Provenance: each value below was estimated by a machine-learned model emulating the named method, and none was calculated or measured. Some random noise has been added.

We report the ML-estimated HSE06 neutral-pair binding energy (positive when the pair is more stable than its separate neutral parts) for Cd on a host lattice site and a single H interstitial side by side in silicon as 1.8 eV.
We report the ML-estimated HSE06 total vacancy-dopant binding energy for the vacancy-centred AlBe3V cluster in germanium (remark: all defects neutral) as about 2.2 eV.
When Y on the Ge sublattice paired with substitutional Fe on the Ge site at nearest-neighbour distance in SiGe, ordered as zinc blende (the real alloy is random) is treated with ML-estimated HSE06, the binding energy (cost of moving the two defects far apart, all species neutral) is 1.3 eV.
According to ML-estimated HSE06, the association energy (energy released on pairing, with all species neutral) for one O atom in place of a host Ge atom and a single Na interstitial side by side in SiGe (F-43m) equals about 1.5 eV.
Our ML-estimated HSE06 estimate of the pairwise binding energy for a defect pair in SiGe (F-43m) with B at a site normally held by Ge next to an extra H atom between lattice sites (remark: all defects neutral) is 1.88 eV.
System: the nearest-neighbour configuration of a single Cd atom replacing Si and Fe at a site normally held by Si in SiGe (remark: all defects neutral); functional: ML-estimated HSE06; defect-pair binding energy: about 0.3 eV.
With exchange and correlation described by ML-estimated HSE06, the binding energy (neutral pair relative to its separate neutral parts, positive if bound) for Ta at an interstitial site directly beside Ga on the Ge sublattice in SiGe (F-43m) is 1.3 eV.
Using ML-estimated HSE06, we find that the pair binding strength (energy by which the neutral pair lies below its separate neutral constituents) for the defect formed when the V_Si defect captures an interstitial Zr atom in SiGe is 3.1 eV.
The predicted defect binding energy (pair and separate parts all uncharged, positive means bound) for silicon containing the Mn_i defect and a monovacancy as nearest neighbours, using ML-estimated HSE06, is 3.50 eV.
The ML-estimated HSE06 prediction for the total binding energy (energy released on assembling the neutral cluster from isolated neutral defects) of a vacancy decorated with two N and one Zn on adjacent substitutional sites in germanium is 4.1 eV.
This section concerns interstitial Co as a nearest neighbour of the In-on-Si substitution in SiGe (F-43m) (remark: all defects neutral), whose defect-pair binding energy in ML-estimated HSE06 is about 0.98 eV.
The table lists the ML-estimated HSE06 total vacancy-dopant binding energy for a vacancy with one S and one Sb on neighbouring lattice sites in Si (remark: all defects neutral) as about 4.5 eV.
ML-estimated HSE06 pair dissociation energy (energy needed to split the neutral pair into isolated neutral defects) for substitutional Pt on the Ge site in the first coordination shell of Cr at an interstitial site in Ge: 1.7 eV.
ML-estimated HSE06 association energy (energy released on pairing, with all species neutral) for the nearest-neighbour pair of Pd occupying one Si site and the Li_i defect in SiGe: 1.42 eV.
With exchange and correlation described by ML-estimated HSE06, the total complex binding energy (summed formation energies of the neutral constituents minus that of the neutral cluster) for the vacancy-centred TeNV cluster in germanium is 4.6 eV.
We consider Hf occupying one Si site directly beside a single Sn atom replacing Si in SiGe (F-43m), for which the ML-estimated HSE06 neutral-pair binding energy (positive when the pair is more stable than its separate neutral parts) is 0.3 eV.
